Machine-learning estimates, not calculations

Within ML-predicted HSE06, lithium at the zirconium position complexed with tungsten at the zirconium position in m-zirconium oxide (remark: shallow levels aren't counted) is found to have a transition level below conduction band (-2/-3) of 0.99 eV.